Every entry in this file is a machine-learned estimate of what the listed functional would return, not a calculated or measured result. Some random noise has been added.

Evaluating the association energy for neutral defects (> 0 is attractive) for Li on Si's site next to Mg on Si's site in 3C-SiC (F-43m) with ML-HSE06 gives about 0.05 eV.
Note that the ML-HSE06 vacancy-dopant cluster binding energy (amount by which the neutral cluster lies below all its isolated neutral parts) for a dopant-vacancy complex of composition BeGeV in diamond cubic Si is 1.9 eV.
Q: What is the ML-r2SCAN work of separation (relaxed, with the impurity staying on whichever surface gives the lower energy) for the RuAl(110)-on-ReB2(11-20) interface carrying 10.7 Cl atoms per square nanometre (remark: not checked against measurements)? A: about 1.0 J m⁻².
The entry for the As_O–La_Sn center in cassiterite (SnO₂) records the ML-HSE06 binding energy (positive if they attract) (between neutral defects) as about 1.3 eV.
Property: segregation energy (final minus initial energy as the dopant leaves the semiconductor interior for the best interface site); system: a single H interstitial at the plane of contact between ScSn2 and Si(110) (remark: an idealized interface); ML-r2SCAN value: -1.5 eV.
The ML-HSE06 trapping energy (energy released when the neutral cluster binds one more neutral interstitial) for an extra B atom between lattice sites held at the dopant-decorated vacancy Bi4V in Si-I is about 2.36 eV.
Turning to a pair made of F at the O position and an interstitial B atom in rutile TiO2, the ML-HSE06 binding energy (positive if they attract) (between neutral defects) amounts to -0.5 eV.
ML-HSE06 puts the pairing energy for neutral pair from neutral constituents (energy cost of separating the pair) for a substitutional La dopant neighboring the Al interstitial in diamond (carbon) at 4.2 eV.
Method: ML-HSE06; property: pairing energy (isolated neutral defects minus neutral pair, positive if bound); structure: the first-neighbour pair formed by Te on the Se sublattice and an extra vanadium atom on the monolayer in MoSe2 monolayer; value: -0.2 eV.
We consider an extra Ti atom between lattice sites at the interface that Si(111) forms with PdGe (remark: an idealized interface), for which the ML-r2SCAN segregation energy (energy change on moving the dopant from inside the semiconductor to its most stable interface site) is about -1.4 eV.
System: the N–Ru complex (N_Ge–Ru_Ge) in diamond-cubic Ge (Fd-3m, No. 227); functional: ML-HSE06; Eb (neutral defects, positive = bound): 1.61 eV.
This section concerns an overlayer of Cu3Au(111) on C49-structured TiSi2(111) with F at 10.9 atoms per nm² at the buried interface (remark: this method has passed no lab check, and failed one on pairs that react), whose relaxed adhesion energy (work per area to split the interface, minimized over which surface keeps the impurity) in ML-r²SCAN+rVV10 is 0.66 J m⁻².
Going by ML-HSE06, the association energy (neutral defects, > 0 is attractive) for the manganese-gold pair (Mn_i–Au_W) in 2H-WSe2 should be 2.4 eV.
Property: minimum segregation energy (interface minus semiconductor interior, at the most favourable site); system: the W/SiGe(110) interface with a substitutional Sn atom (remark: an idealized interface); ML-r2SCAN value: -0.2 eV.
Next is C on Ge's site next to interstitial Nb in diamond-cubic Ge (Fd-3m), where ML-HSE06 puts the pairing energy for neutral pair from neutral constituents (positive if bound) at 1.13 eV.
